Machine-learning estimates, not calculations

| Compound | Space group | Case | Method | Remark | Result |
|---|---|---|---|---|---|
| monoclinic HfO2 | P21/c | nearest-neighbor pair of zirconium in place of one hafnium atom and niobium on the hafnium site | surrogate HSE06 | shallow levels aren't counted | ε(0/-1) − E_V 4.5 eV |
| baddeleyite (ZrO2) | - | substitutional Ni on the Zr sublattice beside Mg in place of one Zr atom | estimated HSE06 | shallow levels aren't counted | ε(0/-1) referenced to the valence band edge 1.49 eV |
| low quartz (SiO2) | - | Na_Si substitution next to zinc on the silicon site | ML-HSE06 | shallow levels aren't counted | thermodynamic -2/-3 level above the valence band 4.23 eV |
| tetragonal SrTiO3 | I4/mcm | interstitial N directly beside N substituting for O | estimated HSE06 | shallow levels aren't counted | E(-1/-2) − E_VBM 2.36 eV |